Machine-learning estimates:

We ran ML-DFT-PBEsol on HfScC<sub>2</sub>(0 0 1) surface (P4/mmm) and found that its γ<sub>surf</sub> is 1.8 J/m².
We ran ML-r2SCAN+rVV10 on Bi<sub>2</sub>InSr(0 0 1) surface (P4/mmm) and found that its γ<sub>surf</sub> is 0.6 J/m².
When anti-Th3P4-type La<sub>4</sub>Sb<sub>3</sub>(3 2 1) surface is calculated with ML-DFT-PBEsol, the γ<sub>surf</sub> is 1.0 J/m².
When the (012) surface of Au2InCe (P21/m) is calculated with ML-DFT (r2SCAN), the γ<sub>surf</sub> is 0.9 J/m².